rhombohedral Y3Zr5N8 (R-3m) by ML-r2SCAN meta-GGA => electrical resistivity at 300 K 17 micro-ohm cm